crystal  method  remark  electron injection barrier [eV]
ZrVSi/In2AsP(001)  ML-r²SCAN with HSE06 band edges  this method failed a lab check  -0.09
PdBi2/AlGaN2(10-10)  ML-r²SCAN with HSE06 band edges  this method failed a lab check  2.05
ErGa3/GaN(000-1)  ML-r²SCAN with HSE06 band edges  this method failed a lab check; 4f levels left out  0.87
TaTe2/ZnO(0001)  ML-r²SCAN with HSE06 band edges  this method failed a lab check  -0.83
RhPb2/3C-SiC(110)  ML-r²SCAN with HSE06 band edges  this method failed a lab check  0.69
TiNiGa on AlSb(001)  ML-r²SCAN with HSE06 band edges  this method failed a lab check  0.96
GdB2/GaP(100)  ML-r²SCAN with HSE06 band edges  this method failed a lab check; 4f levels left out  0.96
ReB2/SiGe(100)  ML-r²SCAN with HSE06 band edges  this method failed a lab check  0.66
Ru2B3 on Ge(110)  ML-r²SCAN with HSE06 band edges  this method failed a lab check  0.47
Au2Bi/ZnO(10-10)  ML-r²SCAN with HSE06 band edges  this method failed a lab check  0.05
MnSi/α-Ga2O3(11-20)  ML-r²SCAN with HSE06 band edges  this method failed a lab check  0.21
ScAu on In2AsP(110)  ML-r²SCAN with HSE06 band edges  this method failed a lab check  -0.22
ScPd/O-terminated diamond(100)  ML-r²SCAN with HSE06 band edges  this method failed a lab check  3.68
YRh5/3C-SiC(110)  ML-r²SCAN with HSE06 band edges  this method failed a lab check  0.61
PtBi2/Si(110), with H segregation  ML-r²SCAN with HSE06 band edges  this method failed a lab check  0.66
Ta2Se/InP(110)  ML-r²SCAN with HSE06 band edges  this method failed a lab check  0.25
Zr2Ag/AlGaN2(000-1)  ML-r²SCAN with HSE06 band edges  this method failed a lab check  1.14
Ni4B3 on GaAs(001)  ML-r²SCAN with HSE06 band edges  this method failed a lab check  0.64
La4Rh3 on AlGaSb2(110)  ML-r²SCAN with HSE06 band edges  this method failed a lab check  0.29
YPd3 on diamond(111)  ML-r²SCAN with HSE06 band edges  this method failed a lab check  4.14
ZrAl3/Ge(100)  ML-r²SCAN with HSE06 band edges  this method failed a lab check  0.42
YRh5/AlAs(001)  ML-r²SCAN with HSE06 band edges  this method failed a lab check  0.78
Re3B/Si(110), with As segregation  ML-r²SCAN with HSE06 band edges  this method failed a lab check  0.36
Pt3In/InGaP2(001)  ML-r²SCAN with HSE06 band edges  this method failed a lab check  0.92
Zr2Si/AlN(0001)  ML-r²SCAN with HSE06 band edges  this method failed a lab check  2.48
ScPd2Ga/β-Ga2O3(100)  ML-r²SCAN with HSE06 band edges  this method failed a lab check  0.10
MgY on InAlP2(001)  ML-r²SCAN with HSE06 band edges  this method failed a lab check  0.77
HfAl3 on AlN(10-10)  ML-r²SCAN with HSE06 band edges  this method failed a lab check  2.40
Ti2Pd/BeTe(001)  ML-r²SCAN with HSE06 band edges  this method failed a lab check  1.73
ScPd3/AlGaN2(000-1)  ML-r²SCAN with HSE06 band edges  this method failed a lab check  1.43
NbPtSi/InP(110)  ML-r²SCAN with HSE06 band edges  this method failed a lab check  0.34
K/β-Ga2O3(010)  ML-r²SCAN with HSE06 band edges  this method failed a lab check  0.35